Learned estimates of DFT results for possibly hypothetical materials (not first-principles results)

Within ML-DFT (r2SCAN), a neutral barium vacancy in tetragonal Ba2CaSn4Bi2 intermetallic in P-42m (in the barium-rich limit) is found to have a formation energy E_f of 3.4 eV.
tetragonal ordered Cd0.5Zn0.5Sb2 in P41 was studied in ML-r2SCAN+rVV10, where its effective mass of electrons equals 0.22 mₑ.
TiRuGe in F-43m was studied in ML-DFT (r2SCAN) (remark: without LO-TO splitting), where its highest Γ-point phonon frequency equals 238 cm-1.
Within ML-DFT (r2SCAN), the (11-20) surface of rhombohedral CsMo6Ca7 intermetallic in R-3 is found to have a WF of 2.5 eV.
Within ML-DFT (r2SCAN), Se at infinite dilution in cubic cobalt metal (Co) in Fm-3m is found to have an enthalpy of dissolution of the solute from its elemental form of 1.0 eV.
A dilute Cu solute in Hf in P63/mmc was studied in ML-DFT (r2SCAN), where its enthalpy of dissolution of the solute from its elemental form equals 0.7 eV.
triclinic barium iron protactinium oxide (BaFe4Pa2O12) in P-1 was studied in ML-r2SCAN+U, where its hole effective mass equals 4 mₑ.
monoclinic InMgP12ON21 in P21/m was studied in ML-DD-r2SCANH with spin-orbit coupling, where its predicted E_g equals 4.8 eV.